A fitted model's guesses.

When the (110) surface of WCo2Ir (space group Cmcm) is calculated with ML-DFT (r2SCAN), the surface energy is 2.8 J/m2.
We ran ML-DFT (r2SCAN) on a La5Pd2Ge(310) slab (space group #140) and found that its surface energy is 0.9 J/m2.
When a PtZn2(110) slab (space group #225) is calculated with ML-DFT (r2SCAN), the surface energy is 1.2 J/m2.
When an In7O9F3(0001) slab (space group #146) is calculated with ML-DFT (r2SCAN), the surface energy is 0.6 J/m2.
We ran ML-DFT (r2SCAN) on a TaRhSn(0001) slab (space group #194) and found that its surface energy is 1.3 J/m2.
When a Cs8AlTe2SI7(010) slab (space group #7) is calculated with ML-DFT (r2SCAN), the surface energy is 0.1 J/m2.
We ran ML-DFT (r2SCAN) on the (210) surface plane of bismuth disulfide (BiS2) (space group #14) and found that its surface energy is 0.3 J/m2.
When a SmAuGe(10-12) slab (space group #194) is calculated with ML-DFT (r2SCAN), the surface energy is 1.0 J/m2.
We ran ML-DFT (r2SCAN) on a SrIrMg4(100) slab (space group #51) and found that its surface energy is 0.8 J/m2.
When the (101) surface of Al2GaSi4Ge2P3 (space group I-42d) is calculated with ML-DFT (r2SCAN), the surface energy is 1.2 J/m2.
We ran ML-r2SCAN+rVV10 on the (101) surface of Cs3NbTe2Se2 (space group Pnma) and found that its surface energy is 0.2 J/m2.
We ran ML-DFT (r2SCAN) on a KTl4Np3O12(211) slab (space group #229) and found that its surface energy is 0.5 J/m2.